a-Al0.56Y0.27Si0.17O1.585 | ML-r²SCAN+rVV10 (remark: a learned potential made the glass) | density: 3.6 g/cm³